Neural-network predictions for known or invented materials (not simulated directly)

* β-AlIn0.5Ga0.5O3/β-Al1.5In0.5O3 on β-Al0.5In0.5GaO3(001): an ML model of a dielectric-dependent hybrid with spin–orbit coupling (remark: this method failed a lab check) electron barrier from the first layer into the second 0.6 eV
* La3InTe2 (Immm), (105) surface: ML-DFT-r2SCAN work function 3.2 eV
* Mg<sub>2</sub>Ta<sub>9</sub>Cu<sub>4</sub> (No. 12), (20-1)-oriented surface: ML-RPBE adsorption energy of O by RPBE -2.2 eV
* ruthenium (No. 194), dilute Nb impurity: ML-DFT-r2SCAN heat of solution from its element -0.6 eV
* KAsSe2 (Cc), neutral Se vacancy, Se-rich: ML-DFT-r2SCAN formation energy 1.1 eV
* lithium dichromate (No. 2): ML-DFT-PBEsol bulk modulus 30 GPa
* Zn<sub>4</sub>Sb<sub>3</sub>Te<sub>3</sub>Au<sub>3</sub>S<sub>7</sub> (No. 4): ML-r²SCAN+rVV10 hole mass 0.9 m_e
* ZrNb<sub>3</sub>Re<sub>3</sub>Mo<sub>9</sub>C<sub>4</sub>S<sub>12</sub> (No. 146), (11-20)-oriented surface: ML-DFT-r2SCAN surface energy 1.2 J/m²
* amorphous cobalt-boron-phosphorus (90 at.% Co, 5 at.% B and 5 at.% P): ML-DFT-r2SCAN (remark: a learned potential made the glass; the modulus is about 15% above a fully relaxed glass's) Young's modulus 156 GPa
* BiCrS3 (R-3): ML-DFT-r2SCAN electron effective mass 1.0 electron masses
* tin ditelluride (No. 205), (100)-oriented surface: ML-r²SCAN+rVV10 surface energy 0.2 J/m²
* TlCu<sub>2</sub>TaTe<sub>4</sub> (No. 40): ML-r²SCAN+rVV10 mean lattice thermal conductivity with one isotope of each element at 300 K by the Boltzmann equation in r2SCAN 0.4 W/(m K)
* amorphous Sb12Si8Ge67S13: ML-DFT-HSE06 (remark: a learned potential made the glass) estimated gap without tail states 1.5 eV
* NaF(110) (rock salt structure) with a K(110) overlayer: ML-r²SCAN+rVV10 (remark: this method failed a lab check) work of separation 0.3 J/m²
* ordered Ge<sub>0.3125</sub>Si<sub>0.6875</sub> (No. 1), substitutional zinc impurity at the germanium site: ML-DFT-HSE06 (remark: further charges may be stable) transition level above valence band (0/-1) 0.1 eV
* Au<sub>2</sub>Y<sub>3</sub> (No. 63), (110)-oriented surface: ML-DFT-r2SCAN surface energy 1.1 J/m²